| Compound | Symmetry | System | Functional | Remark | Result |
|---|---|---|---|---|---|
| Tb7Zr2 | P-31m, #162 | - | ML-r2SCAN | - | formation energy 0.07 eV/atom |
| In2MgNa2Se5(011) surface | C2221, #20 | - | ML-r2SCAN | - | surface formation energy 0.38 J/m² |
| a-HfSiO4–crystalline MoTiC2 interface | - | - | ML-r2SCAN | a learned potential made the glass | work per unit area to separate the interface without relaxation 0.83 J/m² |
| lanthanum oxyfluoride (100) (P4/nmm) on lithium orthoniobate (110) (I-43m) | - | - | ML-r²SCAN+rVV10 | this method failed a lab check | ideal work of separation 1.04 J/m² |
| stack with Be oxide between amorphous SiO2 and amorphous HfO2 at a coverage of 3.6×10¹⁴ cations/cm² | - | - | ML-r2SCAN | a learned potential made the glass; this method failed a lab check; the HfO2 is largely crystalline | ΔVth 0.054 V |
| Ag4AuLa(11-21) surface | P-6m2, #187 | - | ML-r2SCAN | - | surface formation energy 0.94 J/m² |
| Ag3CaCu20Pt12(21-31) surface | R-3, #148 | - | an ML model of the study of adsorption in HSE06+D4 (starting from r²SCAN's structures) | - | energy change on nitrogen adsorption using the HSE06 hybrid functional with Grimme's D4 dispersion 0.45 eV |
| F48N8O16RhSb7 | Immm, #71 | - | ML-HSE06 | - | estimated electronic band gap 3.63 eV |
| Si3Zr2 | Fm-3m, #225 | - | ML-r2SCAN | - | estimated electronic band gap 0.00 eV |
| gallium arsenide/GaAsP (P content 37.5%) heterojunction (substrate: GaAs0.875P0.125(001)) | - | - | ML-HSE06 + SOC | this method failed a lab check | valence band offset ΔEv (positive if lower in GaAs0.625P0.375) 0.15 eV |
| AcC2Ni | Amm2, #38 | - | ML-r2SCAN | - | estimated electronic band gap 0.00 eV |
| As4Ba3In2 | Pnnm, #58 | - | ML-r2SCAN | - | estimated electronic band gap 0.52 eV |
| amorphous Si71Mg24Y5 oxynitride with 5% N | - | - | ML-r²SCAN+rVV10 | a learned potential made the glass | ΔE_form -2.90 eV/atom |
| Sc2Sb on a silicon(001) substrate, with segregated Hf | - | - | ML-r²SCAN with HSE06 band edges | this method failed a lab check | electron barrier height 0.12 eV |
| Al3La4Zn(11-23) surface | R-3m, #166 | - | ML-r2SCAN | - | surface formation energy 1.02 J/m² |
| Cu3NbSe2S2 | Cmm2 | I on Se's site | ML-r²SCAN with HSE06 band edges | further charges may be stable | (+/0) charge transition level above the VBM 1.57 eV |